{"compound": "amorphous N62Zr38 at 3.016 g/cm³", "method": "ML-r2SCAN+rVV10", "remark": "a learned potential made the glass", "tensile modulus [GPa]": 244}